Rough figures, taken from calculations and perturbed at random.

Based on approximate DFT (r2SCAN), the ε(0/−) − Ev for Zn_{Sn}–Zn_{Sn} in rutile SnO₂ (No. 136) (remark: the host may rearrange around Zn_Sn–Zn_Sn(0); the host may rearrange around Zn_Sn–Zn_Sn(-1)) is estimated at 0.07 eV.
The short answer is that the approximate PBE0 ε(−/2−) − Ev for Na on Mg's site next to Na on Mg's site in MgO (Fm-3m) is about 1.18 eV.
Next is N_{O}–F_{O} in HfZrO₄ (No. 7, ordered alloy), where approximate DFT (r2SCAN) puts the ε(2+/0) − Ev at 1.18 eV.
Based on approximate DFT (r2SCAN), the ε(2+/+) − Ev for Vac_{N}–Ge_{Ga} in hexagonal GaN is estimated at 1.8 eV.
For the ε(−/2−) − Ev of Sr_{La}–Hf_{La} in hexagonal La₂O₃ (No. 164), approximate hybrid DFT (HSE06) yields about 5.1 eV.
In approximate DFT (r2SCAN), the ε(0/2−) − Ev associated with Y_{Hf}–N_{O} in HfZrO₄ (No. 7, ordered alloy) is 0.99 eV.
In the approximate PBE0 description of Nb_{Zr}–Hf_{Zr} in monoclinic ZrO₂, the ε(+/0) − Ev is 3.46 eV.
We consider N on O's site next to interstitial Li in monoclinic HfO2 (P21/c) (remark: N_O–Li_i(+6) may not be converged; N_O–Li_i(+5) may not be converged), for which the approximate DFT (r2SCAN) ε(6+/5+) − Ev is about -0.1 eV.
Entry for Oᵢ–Si_{Hf} in monoclinic HfO₂ (No. 14): approximate PBE0 ε(2+/+) − Ev = 0.86 eV.
In the case of F on O's site next to Nb on Zr's site in monoclinic ZrO2 (P21/c), the ε(+/0) − Ev from approximate DFT (r2SCAN) is about 3.24 eV.
As for Ge_{Si}–F_{O} in alpha-quartz SiO₂, the ε(+/0) − Ev with approximate hybrid DFT (HSE06) comes out at about 4.4 eV.
What does approximate DFT (r2SCAN) give for the ε(0/2−) − Ev of La_{Hf}–Al_{Hf} in monoclinic HfO₂ (No. 14) (remark: the host may rearrange around Al_Hf–La_Hf(0))? about 0.71 eV.
Note that the approximate PBE0 ε(2−/3−) − Ev for Oᵢ–Ta_{Hf} in HfZrO₄ (No. 7, ordered alloy) (remark: the host may rearrange around Ta_Hf–O_i(-3)) is 5.14 eV.
The approximate hybrid DFT (HSE06) number for the ε(+/0) − Ev of Naᵢ–C_{Si} in α-quartz SiO₂ (remark: C_Si–Na_i can rearrange into a lower defect) is about 5.84 eV.
The short answer is that the approximate DFT (r2SCAN) ε(2+/+) − Ev for Cuᵢ–Hf_{Si} in alpha-quartz SiO₂ is 0.27 eV.
If you need the ε(0/−) − Ev for Cu on Ga's site next to Zn on Ga's site in zinc-blende GaAs (F-43m), approximate hybrid DFT (HSE06) gives 0.27 eV.
Approximate DFT (r2SCAN) puts the ε(2+/0) − Ev for Sr_{Hf}–N_{O} in m-HfO₂ (remark: N_O–Sr_Hf(0) has rearranged away from the named sites; the host may rearrange around N_O–Sr_Hf(0)) at about 1.35 eV.
